Machine-learning estimates, not calculations

At the ML-HSE06 level, Ga substituting for S paired with Mg in place of one Mo atom in 2H-MoS2 (space group P63/mmc) shows a binding energy (positive if they attract) (Ga_S(0) + Mg_Mo(-1) → Ga_S–Mg_Mo(-1)) of 1.51 eV.

According to ML-HSE06, a complex of a Be_Hf substitution and a H_i interstitial in monoclinic HfO2 (space group P21/c) has a Fermi-level-dependent binding energy at the conduction band's bottom of 0.02 eV.

According to surrogate HSE06, a Ge_Zr substitution paired with phosphorus replacing a zirconium atom in monoclinic ZrO2 (space group P21/c) has a complex binding energy, Ge_Zr(0) + P_Zr(+1) → Ge_Zr–P_Zr(+1) of 0.65 eV.

At the estimated HSE06 level, Se on Si's site next to interstitial Li in silicon shows a binding energy with pair and constituents neutral of 0.54 eV.

At the ML-estimated HSE06 level, an extra Fe atom between lattice sites adjacent to one S atom in an interstitial position in bulk 2H-WS2 (remark: shallow levels aren't counted) shows a ε(0/-1) referenced to the valence band edge of 1.46 eV.

According to estimated r2SCAN, Si hopping via vacancies in LiTaO3 (space group R3c) (rhombohedral, on O's site, paired with a vacancy of O, charge +2) has a migration barrier of 2.36 eV.

At the surrogate HSE06 level, the Cl_i-Na_i pair in hexagonal La2O3 (remark: shallow levels aren't counted) shows a thermodynamic charge transition level (+3/+2) from the valence band of 0.18 eV.

At the estimated HSE06 level, a complex of Fe occupying one C site and substitutional F on the C site at nearest-neighbour separation in diamond (C) shows a binding energy for E_F pinned at mid-gap of 5.05 eV.

According to surrogate HSE06, Mg substituting for Zr adjacent to Li substituting for Zr in Hf0.5Zr0.5O2 in hafnia's polar orthorhombic form, with Hf and Zr in alternate (001) planes has a binding energy (positive if they attract) (Fermi level at the conduction band's bottom) of -0.73 eV.

According to ML-estimated HSE06, a complex of Al in place of one Ga atom and a Ni interstitial in beta-Ga2O3 (space group C2/m) has a stabilization energy of the pair in Al_Ga(0) + Ni_i(+1) → Al_Ga–Ni_i(+1) of -0.02 eV.

At the ML-predicted HSE06 level, the Sr_Ga substitutional defect with a single Ag atom replacing Ga as its nearest neighbour in wurtzite GaN (space group P63mc) (remark: shallow levels aren't counted) shows a charge transition level (0/-1) below the conduction band minimum of 2.33 eV.

According to ML-estimated HSE06, the first-neighbour pair formed by the O-on-As substitution and substitutional Se on the As site in zinc-blende GaAs (space group F-43m) has a binding energy evaluated at the valence band's top of -0.15 eV.

According to ML-estimated HSE06, the Ti_Al-W_Al pair in wurtzite AlN (space group P63mc) has a pair binding energy (Ti_Al(+1) + W_Al(+1) → Ti_Al–W_Al(+2)) of -0.36 eV.

According to ML-predicted r2SCAN, O hopping via vacancies in SiC (space group P63mc) (4H, on Si's site, paired with a vacancy of Si, charge -2) has a migration barrier of 6.11 eV.

At the estimated HSE06 level, B on Al's site next to interstitial Fe in theta-Al2O3 shows a binding energy evaluated at the conduction band's bottom of 0.73 eV.

According to ML-HSE06, interstitial Ru [+1] in CdTe (space group F-43m) (zinc-blende) has a migration barrier of 0.75 eV.

According to estimated HSE06, Ga substituting for B and a single La atom replacing B side by side in hexagonal BN has a binding energy of the complex formed via Ga_B(-1) + La_B(-1) → Ga_B–La_B(-2) of 0.86 eV.

At the surrogate r2SCAN level, the Cr_Ta–V_Ta complex in rock-salt TaC shows a kinetic barrier to long-range diffusion of 4.77 eV.

At the surrogate HSE06 level, the K interstitial adjacent to an extra F atom between lattice sites in α-quartz SiO2 (remark: shallow levels aren't counted) shows an energy of the 0/-2 transition above the valence band top of 7.41 eV.

At the ML-estimated r2SCAN level, the I_Ti–V_Ti complex in Ti (hcp) shows an energy barrier for diffusion (excluding formation) of 0.88 eV.

At the ML-r2SCAN level, Fe interstitial with charge +1 in zinc-blende ZnTe shows a migration energy of 0.45 eV.

At the ML-estimated HSE06 level, a nearest-neighbor pair of a Cu_i interstitial and Zr substituting for Sn in tetragonal rutile SnO2 shows a binding energy of the neutral pair of 0.31 eV.

According to ML-predicted HSE06, a complex of a single Mn interstitial and Mg substituting for Si at nearest-neighbour separation in zircon, ZrSiO4 has a binding energy of the neutral pair of 7.01 eV.

At the surrogate HSE06 level, a complex of the Zr-on-Be substitution and Ag substituting for Be at nearest-neighbour separation in alpha-BeO shows a pair binding energy (Ag_Be(-1) + Zr_Be(+2) → Ag_Be–Zr_Be(+1)) of 1.48 eV.